Estimated by a model fitted to DFT

Compound, Theory, Work of separation [J/m2]
Pmn2₁ Cu₃AsS₄(010)/P4₂/nmc ZrO₂(101) junction, ML-predicted r²SCAN+rVV10, 0.78
Pm3̄m LaPd₃(110)/P6₃/mmc Sr(0001) junction, ML-predicted r²SCAN+rVV10, 2.31